Estimated by a model fitted to DFT

PdHg(101) on a Cu$_{2}$MgSiSe$_{4}$(010) substrate by ML-predicted r2SCAN+rVV10 (remark: this method failed a lab check: work of separation) → separation work 0.78 J/m²
I4/mcm Nb5Ge3(101) on P63mc ZnO(11-20) by ML-predicted r2SCAN+rVV10 (remark: this method failed a lab check: work of separation) → separation work 2.37 J/m²
GdScO$_{3}$(001) on a HfGeTe$_{4}$(010) substrate by ML-predicted r2SCAN+rVV10 → separation work 0.3 J/m²
Hf$_{5}$Ge$_{3}$(10$\bar{1}$0) on a Pd$_{4}$Se(001) substrate by ML-predicted r2SCAN+rVV10 → separation work 4.94 J/m²
Sc$_{5}$Si$_{3}$(0001) on an AuSn$_{4}$(001) substrate by ML-predicted r2SCAN+rVV10 → separation work 2.27 J/m²
V$_{3}$Si(110) on a MgAl$_{2}$O$_{4}$(110) substrate by ML-predicted r2SCAN+rVV10 (remark: this method failed a lab check: work of separation) → separation work 2.08 J/m²
Ti$_{5}$Si$_{3}$(10$\bar{1}$0) on a DyCl$_{3}$(021) substrate by ML-predicted r2SCAN+rVV10 (remark: this method failed a lab check: work of separation) → separation work 1.33 J/m²
Ti(10$\bar{1}$0) on an AlNbO$_{4}$(20$\bar{1}$) substrate by ML-predicted r2SCAN+rVV10 (remark: this method failed a lab check: work of separation) → separation work 2.52 J/m²
Co$_{2}$Si(100) on a ThN(100) substrate by ML-predicted r2SCAN+rVV10 → separation work 3.91 J/m²
cubic C(110) on a RbN$_{3}$(001) substrate by ML-predicted r2SCAN+rVV10 → separation work 1.28 J/m²
HgPo(110) on an InAs(100) substrate by ML-predicted r2SCAN+rVV10 (remark: this method failed a lab check: work of separation) → separation work 1.39 J/m²
Pd$_{2}$B(101) on a Pt$_{2}$Ge(11$\bar{2}$1) substrate by ML-predicted r2SCAN+rVV10 → separation work 2.87 J/m²
I4/m Ta4N5(001) on P41212 Ti5Si4(001) by ML-predicted r2SCAN+rVV10 → separation work 3.12 J/m²
R-3c LaAlO3(10-14) on Fm-3m Cs2TeCl6(110) by ML-predicted r2SCAN+rVV10 → separation work 0.32 J/m²
hexagonal CdS(10$\bar{1}$0) on a Ge(100) substrate by ML-predicted r2SCAN+rVV10 → separation work 0.99 J/m²
Ti(0001) on a NbN(001) (rock salt type) substrate by ML-predicted r2SCAN+rVV10 (remark: this method has passed no lab check, and failed one on pairs that react) → ideal work of separation (W$_{sep}$) 3.61 J/m²